Approximate values from a learned model for possibly hypothetical materials:

BaGa2Pt (space group Cmcm, No. 63); ML-r²SCAN; daylight transmission at 10 nm thickness 39.6 %
Al7Ba3Zn2 (space group R-3m, No. 166); ML-r²SCAN; daylight transmission at 10 nm thickness 18.9 %
Ag9Ni9Rh4Sn2 (space group I4/mmm, No. 139); ML-r²SCAN; daylight transmission at 10 nm thickness 26.5 %
NSc4Si3 (space group Cmmm, No. 65); ML-r²SCAN; daylight transmission at 10 nm thickness 28.1 %